Values estimated by a neural network:

amorphous Ga$_{0.86}$Zn$_{0.14}$O$_{1.43}$
functional: ML-r²SCAN+rVV10
remark: a learned potential made the glass
density: 5.2 g/cm³

Ba$_2$Sr (R-3m, rhombohedral)
functional: ML-r²SCAN
phonon-limited resistivity at 300 K: 48 μΩ cm

Li$_2$TeF$_6$ (P-31m, trigonal)
functional: ML-r²SCAN
formation energy: -2.6 eV per atom

cubic LaPt$_2$ (111) contact on hexagonal Al$_5$C$_3$N (0001)
functional: ML-r²SCAN+rVV10 with HSE06 band edges
remark: this method failed a lab check
electron barrier: 0.6 eV

(0 0 1)-oriented Fr$_2$Cs$_6$Li$_4$VP$_3$O$_{16}$ surface (P-1, triclinic)
functional: ML-r²SCAN
ionization energy: 3.5 eV

HfRh on InGaAs2(110)
functional: ML-r²SCAN
interface energy: 0.3 J/m²

β-(Al$_x$Ga$_{1-x}$)$_2$O$_3$ (x = 0.375)–β-Al$_{0.5}$In$_{0.25}$Ga$_{1.25}$O$_3$ heterointerface on β-Al$_{1.25}$In$_{0.25}$Ga$_{0.5}$O$_3$(010)
functional: an ML model of a dielectric-dependent hybrid + spin-orbit coupling
remark: this method failed a lab check
hole barrier from the first layer into the second: -0.1 eV

AuCu on amorphous ZrO2
functional: ML-r²SCAN
remark: a learned potential made the glass
unrelaxed work of separation: 0.9 J/m²

double-layer Hf$_5$P$_2$Te$_4$
functional: ML-r²SCAN+rVV10
remark: this method failed a lab check
work of separation: 0.38 J/m²

PuCu2SiNi6Ge12 (I4/mmm)
functional: ML-r²SCAN
phonon-limited resistivity at 300 K: 47 μΩ cm

N$_3$Cu$_2$Tl$_2$ (Cmmm, orthorhombic)
functional: ML-r²SCAN
bulk modulus: 57 GPa

SnP2O7 (P-1)
functional: ML-r²SCAN
electron effective mass: 0.6 electron masses

Ta (110)–La$_2$SiO$_5$ (−101) (X1 oxyorthosilicate structure) interface
functional: ML-r²SCAN+rVV10 with HSE06 band edges
electron barrier: 2.0 eV

P-6m2 WC(10-10) on P63mc InN(11-20)
functional: ML-r²SCAN+rVV10
remark: this method failed a lab check
work of separation: 2.3 J/m²

SrCaCoO$_4$ (P-1, triclinic)
functional: ML-HSEsol
estimated band gap: 3.1 eV

LaErScSbTe$_5$ (R-3m, rhombohedral)
functional: ML-r²SCAN+rVV10
remark: without LO-TO splitting
highest zone-center phonon: 206 cm⁻¹